Values estimated by a neural network for materials that may not exist (not first-principles results).

Compound & Symmetry & Case & Functional & Lattice thermal conductivity κ$_{pure}$ of isotopically pure material [W m⁻¹ K⁻¹] \\
\hline
CuIn$_2$FeS$_4$ & I$\bar{4}$, no. 82 & T/K = 300 & ML-r2SCAN & 9.8 \\